Provenance: each value below was estimated by a machine-learned model emulating the named method, and none was calculated or measured. Some random noise has been added.

The ML-predicted r2SCAN result for the segregation energy (negative when the best interface site is more stable than a site inside the semiconductor) of a single Na interstitial located at the silicon(111)/Mo3Ge (A15) boundary (remark: an idealized interface) is -1.47 eV.
The value we adopt for the ML-predicted r2SCAN segregation energy (negative when the best interface site is more stable than a site inside the semiconductor) of an interstitial Pd atom at the interface of niobium trialuminide on silicon(100) (remark: an idealized interface) is about -1.6 eV.
The ML-predicted r2SCAN dopant segregation energy (positive if the dopant prefers the semiconductor interior to every interface site) for an interface between Hf3Si2 and silicon(100) containing As occupying one Si site (remark: an idealized interface) is -1.3 eV.
The ML-predicted r2SCAN prediction for the segregation energy per atom (most stable interface position minus a position inside the semiconductor) of rhodium silicide (FeSi type) on germanium(110) with substitutional Sb on the Ge site at the interface (remark: an idealized interface) is -0.9 eV.
[ML-predicted r2SCAN] The minimum segregation energy (interface minus semiconductor interior, at the most favourable site) for Bi substituting for Si at the boundary between silicon(111) and a film of tin (remark: an idealized interface) is -1.72 eV.
Next is the In0.9P0.1O1.6/silicon(100) heterointerface hosting substitutional S (remark: an idealized interface; a learned potential made the glass), where ML-predicted r2SCAN puts the dopant segregation energy (best interface site relative to the semiconductor interior, negative if the interface is preferred) at -1.8 eV.
Within the ML-predicted r2SCAN approximation, the segregation energy (best interface site versus semiconductor bulk, negative values favour pile-up) for Ga occupying one Ge site in the interfacial region of La0.6Al0.4O1.5/germanium(100) (remark: an idealized interface; a learned potential made the glass) takes the value -0.4 eV.
Here the minimum segregation energy (interface minus semiconductor interior, at the most favourable site) for an interstitial vanadium atom placed at the Zr0.9Y0.1O1.95-on-silicon(100) interface (remark: an idealized interface; a learned potential made the glass) is given by ML-predicted r2SCAN as about -0.14 eV.
Q: What is the ML-predicted r2SCAN best-site segregation energy (interface minus semiconductor interior) for the Be-on-Si substitution at the interface that silicon(111) forms with lead (fcc) (remark: an idealized interface)? A: -1.0 eV.
The segregation energy (best interface site versus semiconductor bulk, negative values favour pile-up) for one Bi atom in place of a host Si atom at the buried interface of iridium-covered silicon(100) (remark: an idealized interface), according to ML-predicted r2SCAN, is -1.5 eV.
For an interface between Hf5Si3 and silicon(111) containing an interstitial Cl atom (remark: an idealized interface), the ML-predicted r2SCAN dopant segregation energy is -2.4 eV.
Next is the W_i defect where hafnium monosilicide meets SiGe(100) (remark: an idealized interface), where ML-predicted r2SCAN puts the interface segregation energy (referenced to the dopant inside the semiconductor, negative if the best interface site attracts it) at -2.85 eV.
We consider Ga occupying one Si site located at the silicon(100)/TaPt2 boundary (remark: an idealized interface), for which the ML-predicted r2SCAN segregation energy (energy change on moving the dopant from inside the semiconductor to its most stable interface site) is -0.9 eV.
System: an interface between Ni3Ge and germanium(110) containing interstitial W (remark: an idealized interface); functional: ML-predicted r2SCAN; bulk-to-interface segregation energy: -3.1 eV.
